Predictions of a model fitted to DFT for real and hypothetical materials (not simulated directly)

orthorhombic CdBe2Se3 in Fdd2, No. 43, P replacing Se; an ML model of the study of a defect (r²SCAN, against HSE06's band edges, with one trapped carrier's self-interaction removed) (remark: further charges may be stable); formation energy of the defect with the Fermi level at mid-gap, under growth conditions that favour it 0.35 eV
orthorhombic SrLaGa3O7 in Cmm2, No. 35, Zr replacing La, in the growth that favours it most; ML-r²SCAN with HSE06 band edges (remark: further charges may be stable); defect formation energy E^f for a mid-gap Fermi level 0.55 eV
monoclinic BeSnAsP in Cc, No. 9, P antisite on the Sn site, in the growth that favours it most; ML-r²SCAN with HSE06 band edges (remark: further charges may be stable); defect formation energy E^f for a mid-gap Fermi level 1.23 eV
zinc-blende MgS, O replacing S, in the growth that favours it most; ML-r²SCAN with HSE06 band edges (remark: further charges may be stable); defect formation energy E^f for a mid-gap Fermi level 1.16 eV